Estimated by a model fitted to DFT

| Compound | Theory | Remark | Interfacial work of separation [J/m²] |
|---|---|---|---|
| GaSb (100) on top of CsAu (110) | estimated r2SCAN+rVV10 | - | 0.69 |
| HfC (100) on top of Yb (111) | estimated r2SCAN+rVV10 | - | 2.06 |
| Pd7Se4 (010) on top of InGaAs2 (100) [zincblende (110)] | estimated r2SCAN+rVV10 | this method failed a lab check: work of separation | 1.5 |
| V (110) on top of V3B2 (100) | estimated r2SCAN+rVV10 | - | 5.85 |
| SiC (110) [F-43m] on top of Sc2Se3 (001) | estimated r2SCAN+rVV10 | - | 0.96 |
| Cmcm Zr3AlN(001) on Fd-3m LaNi2(111) | estimated r2SCAN+rVV10 | - | 2.4 |
| I4/mmm NbGa3(101) on Fd-3m MgCu2(110) | estimated r2SCAN+rVV10 | - | 3.22 |
| P4/mbm Nb3B2(100) on Pmmn CuTe(001) | estimated r2SCAN+rVV10 | - | 2.39 |
| R-3m RbErO2(10-14) on P3221 SiO2(10-11) | estimated r2SCAN+rVV10 | - | 2.01 |
| Bi2Te2S (0001) on top of FeSe2 (010) | estimated r2SCAN+rVV10 | - | 0.33 |
| Co2MnGa (100) on top of BiInO3 (110) | estimated r2SCAN+rVV10 | this method failed a lab check: work of separation | 1.81 |
| Co2FeAl (111) on top of Li2S (111) | estimated r2SCAN+rVV10 | this method failed a lab check: work of separation | 1.73 |
| Al3Sc (111)/TiO2 (110) (brookite structure) interface | estimated r2SCAN+rVV10 | this method failed a lab check: a work of adhesion's change between two substrates | 1.6 |
| trigonal La2O3 (0001) on top of GdNbO4 (010) | estimated r2SCAN+rVV10 | - | 1.49 |
| Pt (001)/BaF2 (111) (fluorite structure) interface | estimated r2SCAN+rVV10 | this method failed a lab check: a work of adhesion's change between two substrates | 0.61 |
| P63/mmc Cr2AlC(0001) on P63/mmc WSe2(0001) | estimated r2SCAN+rVV10 | this method failed a lab check: work of separation | 1.54 |